NiBa2SO6 (#225), 300 K | ML-r2SCAN+U | lattice thermal conductivity κ_pure of isotopically pure material 6.1 W m⁻¹ K⁻¹
Ca2BaO3 (#164) | ML-r2SCAN | average LTC at 300 K excluding isotope scattering, from r2SCAN Boltzmann transport calculations 3.8 W m⁻¹ K⁻¹
Cu2LuO4 (#88) | ML-r2SCAN | average LTC at 300 K excluding isotope scattering, from r2SCAN Boltzmann transport calculations 14.5 W m⁻¹ K⁻¹
Mn3Li3O8 (#21) | ML-r2SCAN | average LTC at 300 K excluding isotope scattering, from r2SCAN Boltzmann transport calculations 10.4 W m⁻¹ K⁻¹
BaTmCuS3 (Cmcm), temperature: 300 | ML-r2SCAN | average LTC at 300 K excluding isotope scattering, from r2SCAN Boltzmann transport calculations 2.75 W m⁻¹ K⁻¹
Sc2MnMg2S6 (#12) | ML-r2SCAN+rVV10 | average LTC at 300 K excluding isotope scattering, from r2SCAN Boltzmann transport calculations 3.13 W m⁻¹ K⁻¹
Ba18ZnFe7Ni2O37 (Cc), at 300 K | ML-r2SCAN+U | lattice thermal conductivity κ_pure of isotopically pure material 1.29 W m⁻¹ K⁻¹
Al2Ga2GeO8 (#12), 300 K | ML-r2SCAN | lattice thermal conductivity κ_pure of isotopically pure material 22.7 W m⁻¹ K⁻¹